Estimates for ideal, clean interfaces

orthorhombic Ta₅B₆(010) grown on rhombohedral MoS₂(0001) by surrogate r2SCAN+rVV10 (remark: this method failed a lab check: work of separation) => ideal work of separation 0.47 J m⁻²
D03 Fe₃Si(110) grown on bcc Nb(110) by surrogate r2SCAN+rVV10 => ideal work of separation 4.5 J m⁻²
orthorhombic Cu₃Sn(021) grown on cubic Fe(100) by surrogate r2SCAN+rVV10 => ideal work of separation 3.04 J m⁻²
tetragonal Nb₅Si₃(100) grown on rhombohedral NaInS₂(101̄1) by surrogate r2SCAN+rVV10 (remark: this method failed a lab check: work of separation) => ideal work of separation 2.03 J m⁻²
L12 NbIr₃(111) grown on cubic ZrIr₃(111) by surrogate r2SCAN+rVV10 => ideal work of separation 6.25 J m⁻²
cubic SrMnO₃(100) grown on spinel MgSc₂S₄(100) by surrogate r2SCAN+rVV10 => ideal work of separation 1.79 J m⁻²
ε-Cu₁₅Si₄(100) grown on tetragonal FePt(001) by surrogate r2SCAN+rVV10 => ideal work of separation 4.25 J m⁻²
hexagonal MnSb(101̄1) grown on orthorhombic Nb₂B₃(010) by surrogate r2SCAN+rVV10 => ideal work of separation 3.1 J m⁻²
hexagonal Ti(0001) grown on spinel ZnCr₂O₄(111) by surrogate r2SCAN+rVV10 (remark: this method failed a lab check: work of separation) => ideal work of separation 4.07 J m⁻²
C2/c YNbO4(010) on P-31m InSiTe3(0001) by surrogate r2SCAN+rVV10 => ideal work of separation 0.31 J m⁻²
P63/mmc ScTe(10-10) on Im-3m Ta(110) by surrogate r2SCAN+rVV10 => ideal work of separation 1.49 J m⁻²
tetragonal Cr₅B₃(001) grown on cubic MnSe(100) by surrogate r2SCAN+rVV10 (remark: this method failed a lab check: work of separation) => ideal work of separation 2.77 J m⁻²
P-62m TaN(10-10) on Pnma GdScO3(110) by surrogate r2SCAN+rVV10 (remark: this method failed a lab check: work of separation) => ideal work of separation 2.79 J m⁻²
hexagonal YB₂(112̄0) grown on cubic Si(110) by surrogate r2SCAN+rVV10 (remark: this method failed a lab check: work of separation) => ideal work of separation 3.23 J m⁻²
α-Ti₃SiC₂(0001) grown on cubic ZrB₁₂(111) by surrogate r2SCAN+rVV10 => ideal work of separation 8.38 J m⁻²
Mn5Si3-type Y₅Si₃(0001) grown on rhombohedral RbSmSe₂(0001) by surrogate r2SCAN+rVV10 (remark: this method failed a lab check: work of separation) => ideal work of separation 0.9 J m⁻²